Machine-learning estimates, not calculations

ML-r²SCAN+rVV10 predicts that a Pm-3m ScPd₃(111)/P6/mmm NbB₂(0001) stack has a work of separation of 4.44 J/m².
ML-r²SCAN+rVV10 predicts that a Pm-3m ErMg(100)/Cmmm BiTi₈O₇(010) stack has a work of separation of 2.52 J/m².
ML-r²SCAN+rVV10 predicts that Bi(0001)/CdF₂(111) (fluorite structure) (remark: this method failed a lab check: a work of adhesion's change between two substrates) has a work of separation of 0.41 J/m².
ML-r²SCAN+rVV10 predicts that an I-4 Ni₃P(100)/Pm-3m Pd₃Sn(100) stack has a work of separation of 3.24 J/m².
ML-r²SCAN+rVV10 gives P-3m1 Sm2O2S(0001) on P63/mmc InGaO3(0001) a work of separation of 1.46 J/m².
ML-r²SCAN+rVV10 predicts that a Pm-3m Pd₃Sn(111)/P312 SrGeTeO₆(0001) stack (remark: this method failed a lab check: work of separation) has a work of separation of 0.53 J/m².
ML-r²SCAN+rVV10 predicts that I41/amd MoB(001) on P63mc MgTe(10-10) (remark: this method failed a lab check: work of separation) has a work of separation of 0.95 J/m².
ML-r²SCAN+rVV10 predicts that Li(110)/ZrSi(111) (FeB structure) (remark: this method has passed no lab check, and failed one on pairs that react) has a work of separation of 1.89 J/m².
ML-r²SCAN+rVV10 gives Rh(001) on BaO(001) (rock salt structure) (remark: this method failed a lab check: a work of adhesion's change between two substrates) a work of separation of 1.32 J/m².
ML-r²SCAN+rVV10 gives a Pm-3n V₃Si(111)/P6/mmm ZrB₂(0001) stack a work of separation of 6.21 J/m².
ML-r²SCAN+rVV10 gives a F-43m NbFeSb(110)/P-3m1 MgI₂(0001) stack a work of separation of 0.25 J/m².
ML-r²SCAN+rVV10 gives a Pnma NiGe(101)/P6/mmm YCu₅(11-21) stack a work of separation of 2.94 J/m².
ML-r²SCAN+rVV10 predicts that a Cmcm TiSi₂(010)/Cmcm Pd₃S(001) stack has a work of separation of 3.36 J/m².
ML-r²SCAN+rVV10 predicts that an I4₁/amd YSi₂(001)/Fm-3m Na₂Se(111) stack (remark: this method failed a lab check: work of separation) has a work of separation of 0.43 J/m².
ML-r²SCAN+rVV10 predicts that a C2/m CuAl(10-1)/Cmcm BaCu₄S₃(010) stack (remark: this method failed a lab check: work of separation) has a work of separation of 1.36 J/m².
ML-r²SCAN+rVV10 gives a Pnma PtGe(101)/I4/mcm Mo₂B(101) stack a work of separation of 3.61 J/m².
ML-r²SCAN+rVV10 predicts that La(111)/TaN(11−20) (ε-TaN structure) (remark: this method has passed no lab check, and failed one on pairs that react) has a work of separation of 2.84 J/m².
ML-r²SCAN+rVV10 predicts that a P-42₁m BaTe₃(100)/F-43m AlP(111)B stack has a work of separation of 0.77 J/m².
ML-r²SCAN+rVV10 gives Li(110)/YOF(0001) (rhombohedral oxyfluoride structure) (remark: this method failed a lab check: a work of adhesion's change between two substrates) a work of separation of 0.69 J/m².
ML-r²SCAN+rVV10 gives Pb(111)/W₂B(101) (CuAl2 structure) (remark: this method has passed no lab check, and failed one on pairs that react) a work of separation of 2.32 J/m².
ML-r²SCAN+rVV10 gives a Pm-3m TaIr₃(111)/P3₁21 GaAsO₄(0001) stack (remark: this method failed a lab check: work of separation) a work of separation of 2.16 J/m².
ML-r²SCAN+rVV10 predicts that an I4/mcm W₅Si₃(100)/I4/m Ta₄N₅(001) stack has a work of separation of 2.39 J/m².
ML-r²SCAN+rVV10 gives Ag(001)/ZnAl₂O₄(001) (spinel structure) (remark: this method failed a lab check: a work of adhesion's change between two substrates) a work of separation of 0.81 J/m².
ML-r²SCAN+rVV10 predicts that a P6₃mc ZnO(10-10)/Fm-3m CdO(100) stack has a work of separation of 1.27 J/m².
ML-r²SCAN+rVV10 gives a P6₃/mmc Hf(10-10)/Pmn2₁ Cu₂MgSiSe₄(110) stack (remark: this method failed a lab check: work of separation) a work of separation of 2.29 J/m².
ML-r²SCAN+rVV10 predicts that an I4/mcm TiSb₂(110)/R-3m B₆O(01-12) stack (remark: this method failed a lab check: work of separation) has a work of separation of 2.71 J/m².
ML-r²SCAN+rVV10 gives a Fm-3m Rb₂TeCl₆(110)/Cmcm CaPtO₃(110) stack a work of separation of 0.72 J/m².
ML-r²SCAN+rVV10 gives P63/mmc Hf(10-10) on Fm-3m LaSb(100) a work of separation of 2 J/m².
ML-r²SCAN+rVV10 predicts that a Fm-3m Cu(110)/Pnma Sr₂Sn(100) stack (remark: this method failed a lab check: work of separation) has a work of separation of 1.56 J/m².
ML-r²SCAN+rVV10 predicts that a Pnma Cr₃C₂(100)/Cmcm HfGe₂(010) stack has a work of separation of 3.94 J/m².
ML-r²SCAN+rVV10 gives a Pm-3m HoTl(100)/Pnma YF₃(111) stack (remark: this method failed a lab check: work of separation) a work of separation of 1.29 J/m².
ML-r²SCAN+rVV10 predicts that an Im-3m Nb(110)/P6₃/m LaBr₃(10-10) stack (remark: this method failed a lab check: work of separation) has a work of separation of 0.66 J/m².